Output of a DFT surrogate for known or invented materials (not calculations):

| formula | symmetry | system | theory | surface energy [J/m2] |
|---|---|---|---|---|
| monoclinic Mg3V2O8(201) slab | C2/m | - | ML-r²SCAN+U | 0.98 |
| orthorhombic HfLa3(211) slab | Pnma | - | ML-DFT-r2SCAN | 0.86 |
| Fe3ZnIn | P21/m | (001) surface | ML-DFT-r2SCAN | 1.15 |
| orthorhombic Y2ZrNi3Al3(001) slab | Amm2 | - | ML-r²SCAN+rVV10 | 1.83 |
| WNi2Ta3 | P4/mmm | (112) surface | ML-DFT-r2SCAN | 2.75 |
| triclinic Ti9Si2C3S7(001) slab | P-1 | - | ML-DFT-r2SCAN | 0.38 |
| orthorhombic Cs3RbHg4Sb4(010) slab | C2221 | - | ML-r²SCAN+rVV10 | 0.29 |
| monoclinic RbLiZn3O4(010) slab | Cm | - | ML-r²SCAN+rVV10 | 1.08 |
| Na4Zn3Bi4P | Pnma | (112) surface | ML-r²SCAN+rVV10 | 0.48 |
| tetragonal CoCdZn2S4(102) slab | I-42m | - | ML-r²SCAN+rVV10 | 0.71 |
| hexagonal Y3Cu8Sn4(20-21) slab | P63mc | - | ML-DFT-r2SCAN | 1.31 |
| tetragonal ThCu2Ge2(104) slab | I4/mmm | - | ML-DFT-PBEsol | 1.26 |
| Sr8ZrTi7O24 | I4mm | (101) surface | ML-DFT-r2SCAN | 1.30 |
| tetragonal SrAl2SnAs4(100) slab | I-4 | - | ML-r²SCAN+rVV10 | 0.67 |
| orthorhombic Pt5Sc(001) slab | Cmcm | - | ML-DFT (LDA) | 2.09 |
| monoclinic Ga3Te2(11-1) slab | C2/m | - | ML-r²SCAN+rVV10 | 0.35 |
| Ge6IrTl2 | P-62m | (10-10) surface | ML-DFT-r2SCAN | 0.41 |
| orthorhombic Cs2CrO4(101) slab | Pnma | - | ML-r²SCAN+rVV10 | 0.36 |
| monoclinic BeB2S4(010) slab | Pc | - | ML-DFT-r2SCAN | 0.43 |
| LaPdAl4 | Cmcm | (001) surface | ML-DFT-r2SCAN | 1.26 |
| trigonal Mg3ErO(0001) slab | P-3m1 | - | ML-DFT-PBEsol | 0.78 |
| Cs2Rb5O2Br3 | I4/mmm | (100) surface | ML-DFT-r2SCAN | 0.18 |
| monoclinic Sr2LuSbO6(010) slab | P21/c | - | ML-DFT-r2SCAN | 1.46 |
| SrSn3Nb8O24 | C2 | (211) surface | ML-r²SCAN+U | 0.86 |